A dilute solid solution of tin in bismuth (Bi) in R-3m, rhombohedral was studied in ML-r2SCAN+rVV10, where its heat of solution from its element equals 0.2 eV.
A dilute solid solution of magnesium in zirconium (Zr) in P6_3/mmc, hexagonal was studied in ML-r²SCAN, where its heat of solution from its element equals 0.2 eV.
A dilute solid solution of selenium in scandium (Sc) in Fm-3m, cubic was studied in ML-r²SCAN, where its heat of solution from its element equals -2.2 eV.
Within ML-r²SCAN, a dilute Ge solute in Sn in I41/amd is found to have a heat of solution from its element of 0.5 eV.